# Estimates from a network trained on simulations for known or invented materials (not calculations)

[ML-HSE06 with spin–orbit coupling] AlSb/In0.125Al0.875Sb on InP(110) (remark: this method failed a lab check): hole barrier from the first layer into the second = -0.10 eV
[ML-HSE06 with spin–orbit coupling] interface of Hg0.375Cd0.5Mg0.125S0.1875Se0.25Te0.5625 with ZnTe (substrate: ZnTe(001)) (remark: this method failed a lab check): hole barrier from the first layer into the second = -0.09 eV
[ML-HSE06 with spin–orbit coupling] interface of In0.5625Al0.0625Ga0.375P with GaSb (substrate: GaAs(001)) (remark: this method failed a lab check): hole barrier from the first layer into the second = -1.56 eV
[ML-HSE06 with spin–orbit coupling] interface of Hg0.5Zn0.3125Mg0.1875Se with Al0.9375In0.0625As (substrate: InP(001)) (remark: this method failed a lab check): hole barrier from the first layer into the second = -0.29 eV
[ML-HSE06 with spin–orbit coupling] In0.3125Ga0.6875P0.1875Sb0.8125/Al0.1875Ga0.8125Sb on InAs(001) (remark: this method failed a lab check): hole barrier from the first layer into the second = 0.00 eV
[ML-HSE06 with spin–orbit coupling] ZnTe/Al0.875Ga0.125Sb on GaSb(110) (remark: this method failed a lab check): hole barrier from the first layer into the second = -0.50 eV
[ML-HSE06 with spin–orbit coupling] interface of Hg0.25Zn0.5625Mg0.1875S0.4375Te0.5625 with GaSb0.5As0.5 (substrate: InP(001)) (remark: this method failed a lab check): hole barrier from the first layer into the second = -0.69 eV
[ML-HSE06 with spin–orbit coupling] interface of Ga0.3125Al0.6875P with Ga0.375In0.625As (substrate: GaP(001)) (remark: this method failed a lab check): hole barrier from the first layer into the second = -1.30 eV
[ML-HSE06 with spin–orbit coupling] interface of Ga0.0625Al0.9375As with ZnTe (substrate: InP(001)) (remark: this method failed a lab check): hole barrier from the first layer into the second = -0.43 eV
[ML-HSE06 with spin–orbit coupling] In0.25Ga0.75As0.3125Sb0.6875/AlAs0.4375Sb0.5625 on InP(001) (remark: this method failed a lab check): hole barrier from the first layer into the second = 0.69 eV
[ML-HSE06 with spin–orbit coupling] In0.25Ga0.75As0.125P0.875/In0.125Al0.5625Ga0.3125As0.625P0.375 on GaAs(001) (remark: this method failed a lab check): hole barrier from the first layer into the second = 0.11 eV
[ML-HSE06 with spin–orbit coupling] interface of In0.0625Al0.9375As0.25Sb0.75 with Hg0.375Zn0.125Cd0.5Se0.5625Te0.4375 (substrate: In0.625Ga0.375As0.4375P0.5625(110)) (remark: this method failed a lab check): hole barrier from the first layer into the second = 0.28 eV
[ML-HSE06 with spin–orbit coupling] interface of InAs with Al0.1875In0.8125Sb (substrate: In0.5Ga0.5Sb(001)) (remark: this method failed a lab check): hole barrier from the first layer into the second = -0.40 eV
[ML-HSE06 with spin–orbit coupling] interface of InP0.4375As0.5625 with CdS (substrate: InP(001)) (remark: this method failed a lab check): hole barrier from the first layer into the second = 1.25 eV
[ML-HSE06 with spin–orbit coupling] interface of Sn0.125Ge0.875 with AlSb0.5As0.5 (substrate: InP(001)) (remark: this method failed a lab check): hole barrier from the first layer into the second = 0.78 eV
[ML-HSE06 with spin–orbit coupling] interface of Ga0.3125Al0.6875As with Al0.25In0.75P (substrate: InP(001)) (remark: this method failed a lab check): hole barrier from the first layer into the second = 0.30 eV
[ML-HSE06 with spin–orbit coupling] Al0.125Ga0.875As/InAs on InP(001) (remark: this method failed a lab check): hole barrier from the first layer into the second = -0.05 eV
[ML-HSE06 with spin–orbit coupling] interface of CdSe with AlSb0.875As0.125 (substrate: InP(001)) (remark: this method failed a lab check): hole barrier from the first layer into the second = -1.21 eV
[ML-HSE06 with spin–orbit coupling] interface of Ga0.125Al0.875Sb with In0.5Al0.5As0.75Sb0.25 (substrate: InP(001)) (remark: this method failed a lab check): hole barrier from the first layer into the second = 0.43 eV
[ML-HSE06 with spin–orbit coupling] In0.375Al0.1875Ga0.4375As/In0.4375Ga0.5625As on In0.125Al0.875P(001) (remark: this method failed a lab check): hole barrier from the first layer into the second = -0.13 eV
[ML-HSE06 with spin–orbit coupling] interface of CdSe0.5625S0.4375 with Mg0.125Zn0.875Te (substrate: In0.125Ga0.875Sb(110)) (remark: this method failed a lab check): hole barrier from the first layer into the second = -0.84 eV
[ML-HSE06 with spin–orbit coupling] interface of MgS with Ge0.3125Si0.6875 (substrate: GaAs(110)) (remark: this method failed a lab check): hole barrier from the first layer into the second = -2.36 eV
[ML-HSE06 with spin–orbit coupling] interface of GaSb0.5As0.5 with Al0.8125In0.1875As (substrate: InP(110)) (remark: this method failed a lab check): hole barrier from the first layer into the second = 0.76 eV
[ML-HSE06 with spin–orbit coupling] interface of Al0.0625Ga0.9375As0.5625Sb0.4375 with GaAs (substrate: InP(001)) (remark: this method failed a lab check): hole barrier from the first layer into the second = 0.16 eV
[ML-HSE06 with spin–orbit coupling] Al0.375Ga0.625P/GaAs on GaP(110) (remark: this method failed a lab check): hole barrier from the first layer into the second = -1.00 eV
[ML-HSE06 with spin–orbit coupling] interface of AlSb0.4375P0.5625 with Cd0.5Zn0.5Se (substrate: Al0.6875Ga0.3125P0.625Sb0.375(110)) (remark: this method failed a lab check): hole barrier from the first layer into the second = 0.80 eV
[ML-HSE06 with spin–orbit coupling] interface of In0.1875Ga0.8125As0.25Sb0.75 with In0.25Al0.75As0.5625P0.4375 (substrate: GaSb(110)) (remark: this method failed a lab check): hole barrier from the first layer into the second = 0.76 eV
[ML-HSE06 with spin–orbit coupling] interface of Ga0.125In0.875As with Ga0.3125In0.6875Sb (substrate: InSb(110)) (remark: this method failed a lab check): hole barrier from the first layer into the second = -0.26 eV
[ML-HSE06 with spin–orbit coupling] interface of Sn0.09375Ge0.90625 with In0.25Al0.625Ga0.125As (substrate: Ge(001)) (remark: this method failed a lab check): hole barrier from the first layer into the second = 1.04 eV
[ML-HSE06 with spin–orbit coupling] interface of Ga0.5625In0.4375Sb with AlSb (substrate: InAs(001)) (remark: this method failed a lab check): hole barrier from the first layer into the second = 0.59 eV
[ML-HSE06 with spin–orbit coupling] ZnS/GaAs0.25P0.75 on Ge(110) (remark: this method failed a lab check): hole barrier from the first layer into the second = -1.21 eV
[ML-HSE06 with spin–orbit coupling] In0.9375Ga0.0625As0.9375Sb0.0625/Al0.25Ga0.75P on AlAs(110) (remark: this method failed a lab check): hole barrier from the first layer into the second = 0.94 eV